These calculated values have been blurred a little, so none is exact.

Note on a defect pair of a P vacancy and a Cd-on-In substitution (VP–CdIn) in zinc-blende indium(III) phosphide (F-43m, cubic) (remark: at or just beyond a band edge in HSE06): acceptor ionization energy (0/1-) with approximate HSE06 is about 1.67 eV.
Going by approximate r²SCAN, the work per unit area to separate the interface without relaxation for CaIr in contact with amorphous SiO2 (remark: a learned potential made the glass) should be 1.63 J/m^2.
Within the approximate r2SCAN+rVV10 with HSE06 band edges approximation, the valence band offset ΔE_v (positive if lower in Si) for Fm-3m SnF3(100) on top of Fd-3m Si(100) takes the value about -3.89 eV.
We consider a defect pair of N at a substitutional site and As at a substitutional site (NC–AsC) in cubic diamond (carbon), for which the approximate r²SCAN lowest total energy found for defects 2.95 Å apart minus that of the nearest pair in the +2 charge state is 0.22 eV.
For Mg in place of Al or Ga at the interface of Al0.5Ga0.5As on GaAs(001) (1.56×10¹⁴ per cm²), approximate HSE06 gives the energy of partitioning from GaAs into Al0.5Ga0.5As as about 0.13 eV.
The approximate r2SCAN (VASP, relaxed) functional places the electron injection barrier shift for sample 2 of the contact of amorphous Ti0.33Si0.67 on silicon with Si replaced by In at plane 3, site 1 (4 Si neighbours) at 0.21 eV.
The conduction band offset ΔE_c (positive if lower in Au2O3) obtained with approximate r2SCAN+rVV10 with HSE06 band edges for R3m GeTe(11-20) on Fdd2 Au2O3(010) is about 0.2 eV.
Checked the approximate r2SCAN with HSE06 band edges p-type SBH for a TiCu/β-Ga2O3(001) Schottky contact (remark: this method failed its lab check) and got 4.5 eV.
Approximate HSE06 puts the complex binding energy (neutral defects, energy cost of separating the pair) for a defect pair of a Si-on-Ge substitution and a N-on-O substitution (SiGe–NO) in tetragonal germanium oxide at about 0.30 eV.
The E_c − ε(1-/2-) that approximate HSE06 assigns to Cl on O's site next to Cl on O's site in Cu2O (Pn-3m) is about -0.1 eV.
In the case of aluminum sitting on gallium or indium sites where the In0.5Ga0.5P layer meets the underlying GaAs(001) (areal density 1.56 × 10¹⁴ cm⁻²), the energy of segregation to the interface from within GaAs from approximate r²SCAN is about -0.08 eV.
When a scandium–oxygen divacancy (VSc–VO) in cubic scandium(III) oxide is treated with approximate HSE06, the complex binding energy (neutral defects, energy cost of separating the pair) is 6.56 eV.
Here the valence band offset ΔE_v (positive if lower in GeH) for a GeH/In2Se3-tet van der Waals heterostructure (remark: this method failed a lab check: barrier for holes) is given by approximate r2SCAN+rVV10 with HSE06 band edges as about -0.23 eV.
The approximate r2SCAN+rVV10 result for the energy per unit area to separate the interface into unrelaxed slabs of the Os(0001)/single-layer arsenene contact is 1.7 J/m^2.
Entry for Fm-3m Ag(111) on P-43m Cu3VS4(110) (remark: this method failed a lab check: work of separation): approximate r2SCAN+rVV10 work of separation = 0.96 J/m^2.
The approximate r²SCAN result for the metastable ε(4+/3+) − E_v of F on O's site next to N on O's site in HfZrO4 (Pc, an ordered alloy) is 0.39 eV.
